Estimates for ideal, clean interfaces

Q: What does estimated r2SCAN+rVV10 give for ScPt(110) covered by Pd₂Si(101̄0)?
A: The work of separation W_sep is 2.98 J m⁻².

Task: estimate the estimated r2SCAN+rVV10 result for I4/mmm NbGa3(001) on I-42d CuInS2(110) (remark: this method failed a lab check: work of separation).
Answer: work of separation W_sep 1.41 J m⁻²

Q: What does estimated r2SCAN+rVV10 give for AlN(112̄0) covered by Ni(100) (remark: this method failed a lab check: work of separation)?
A: The work of separation W_sep is 2.33 J m⁻².

Q: What does estimated r2SCAN+rVV10 give for GaS(0001) covered by Ni₃N(112̄1) (remark: this method failed a lab check: work of separation)?
A: The work of separation W_sep is 0.89 J m⁻².

Task: estimate the estimated r2SCAN+rVV10 result for P63/mmc Ti2InN(0001) on Fm-3m Co(100).
Answer: work of separation W_sep 5.32 J m⁻²

Task: estimate the estimated r2SCAN+rVV10 result for P63/mmc Zr(0001) on Pnna GeAsSe(001) (remark: this method failed a lab check: work of separation).
Answer: work of separation W_sep 2.54 J m⁻²

Task: estimate the estimated r2SCAN+rVV10 result for Pnma Ir3Si4(100) on Pm-3m CuAu3(100).
Answer: work of separation W_sep 2.92 J m⁻²

Q: What does estimated r2SCAN+rVV10 give for Ho(101̄1) covered by Ti₃AlC₂(0001)?
A: The work of separation W_sep is 3.03 J m⁻².

Task: estimate the estimated r2SCAN+rVV10 result for Al(111) covered by SiTe₂(0001).
Answer: work of separation W_sep 0.79 J m⁻²

Task: estimate the estimated r2SCAN+rVV10 result for P6/mmm YbSi2(10-11) on R-3c Zr3O(10-11).
Answer: work of separation W_sep 2.62 J m⁻²

Task: estimate the estimated r2SCAN+rVV10 result for the Bi(0001)/ζ-Fe2N-structured W₂C(111) interface (remark: this method has passed no lab check, and failed one on pairs that react).
Answer: work of separation W_sep 1.92 J m⁻²

Task: estimate the estimated r2SCAN+rVV10 result for Mo₂B(101) covered by Be(0001).
Answer: work of separation W_sep 4.42 J m⁻²

Q: What does estimated r2SCAN+rVV10 give for Fm-3m Cu(110) on P63/m Nb3Se4(11-20)?
A: The work of separation W_sep is 1.26 J m⁻².

Task: estimate the estimated r2SCAN+rVV10 result for SiC₂N₄(100) covered by AgSbF₆(100).
Answer: work of separation W_sep 0.82 J m⁻²

Task: estimate the estimated r2SCAN+rVV10 result for CaMg₂N₂(101̄1) covered by AgInS₂(110).
Answer: work of separation W_sep 0.81 J m⁻²

Q: What does estimated r2SCAN+rVV10 give for InP(100) covered by MoN(101̄0) (remark: this method failed a lab check: work of separation)?
A: The work of separation W_sep is 2.14 J m⁻².